## La4NiHfTiN7 (space group P42mc), (100) surface
ML-BEEF-vdW, on RPBE's structures results
adsorption energy of H by BEEF-vdW: -0.68 eV

## Ca2SrBaSi2O8 (space group Cc, no. 9), B-for-Si substitution (B_Si)
ML-HSE06 results
remark: further charges may be stable
transition level above valence band (0/-1): 1.39 eV

## Pnma ScAlO3(100) on top of P-3m1 Mg3Sb2(0001)
ML-r²SCAN+rVV10 with HSE06 band edges results
valence offset (film less substrate): -4.46 eV

## MgInAsS (space group R3m), (10-17) surface
ML-r2SCAN results
surface energy: 0.67 J/m2

## InxAl1−xP (x = 0.125)/InxGa1−xAs (x = 0.1875) interface, pseudomorphic on GaAs(001)
ML-HSE06 + spin-orbit coupling results
remark: this method failed a lab check
hole barrier from the first layer into the second: -0.94 eV

## CoNiTe4 homobilayer
ML-r²SCAN+rVV10 results
remark: this method failed a lab check
work of separation: 0.713 J/m²

## ZnSi (space group Pnma, no. 62), (1 2 1)-oriented surface
ML-RPBE results
adsorption energy of N by RPBE: -0.11 eV

## Si0.46875Ge0.53125/Si0.875Ge0.125 on Ge0.9Sn0.1(001)
ML-HSE06 + spin-orbit coupling results
remark: this method failed a lab check
electron barrier from the first layer into the second: -0.34 eV